Compound	Functional	Remark	Result
FeAs2(101) deposited on BaO(100)	ML-r2SCAN+rVV10 with HSE06 band edges	-	valence band offset Ev(FeAs2) − Ev(BaO) 1.52 eV
SnO2(110) deposited on AsI3(10-11) [R-3]	ML-r2SCAN+rVV10 with HSE06 band edges	-	valence band offset Ev(SnO2) − Ev(AsI3) -2.24 eV
SrIn2O4(100) deposited on InSb(100), fit 2	ML-r2SCAN+rVV10 with HSE06 band edges	-	valence band offset Ev(SrIn2O4) − Ev(InSb) -2.96 eV
SnS2(0001) deposited on AcOCl(001), fit 2	ML-r2SCAN+rVV10 with HSE06 band edges	-	valence band offset Ev(SnS2) − Ev(AcOCl) 0.30 eV
I4/mmm Ca2ZnN2(001) on P42/nmc ZrO2(001)	ML-r2SCAN+rVV10 with HSE06 band edges	-	valence band offset Ev(Ca2ZnN2) − Ev(ZrO2) 4.37 eV
P3221 SiO2(01-11) on Cmcm DyCl3(021)	ML-r2SCAN+rVV10 with HSE06 band edges	4f levels left out	valence band offset Ev(SiO2) − Ev(DyCl3) -1.18 eV
LiF(100) deposited on Al2TiO5(010)	ML-r2SCAN+rVV10 with HSE06 band edges	-	valence band offset Ev(LiF) − Ev(Al2TiO5) -1.96 eV
LaCuOS(001) deposited on Sc2O2S(0001)	ML-r2SCAN+rVV10 with HSE06 band edges	-	valence band offset Ev(LaCuOS) − Ev(Sc2O2S) 1.32 eV
SnO2(110) deposited on MoO3(100)	ML-r2SCAN+rVV10 with HSE06 band edges	-	valence band offset Ev(SnO2) − Ev(MoO3) 0.85 eV
BaB2Se6(001) deposited on Bi2O2S(011)	ML-r2SCAN+rVV10 with HSE06 band edges	-	valence band offset Ev(BaB2Se6) − Ev(Bi2O2S) -0.63 eV
Cu2SiS3(010) deposited on TiO2(101) [I41/amd]	ML-r2SCAN+rVV10 with HSE06 band edges	-	valence band offset Ev(Cu2SiS3) − Ev(TiO2) 2.77 eV
YNiBi(110) deposited on MgSe2(110)	ML-r2SCAN+rVV10 with HSE06 band edges	-	valence band offset Ev(YNiBi) − Ev(MgSe2) 1.78 eV
Ca2V2O7(101) deposited on SiO2(110) [I-42d]	ML-r2SCAN+rVV10 with HSE06 band edges	-	valence band offset Ev(Ca2V2O7) − Ev(SiO2) 1.17 eV
Fd-3m CoAl2O4(100) on I-42d ZnGeAs2(100)	ML-r2SCAN+rVV10 with HSE06 band edges	-	valence band offset Ev(CoAl2O4) − Ev(ZnGeAs2) -2.16 eV
CaWO4(001) deposited on In2S3(001)	ML-r2SCAN+rVV10 with HSE06 band edges	-	valence band offset Ev(CaWO4) − Ev(In2S3) -2.30 eV
SiSe2(010) deposited on RbHoSe2(0001)	ML-r2SCAN+rVV10 with HSE06 band edges	4f levels left out	valence band offset Ev(SiSe2) − Ev(RbHoSe2) -2.46 eV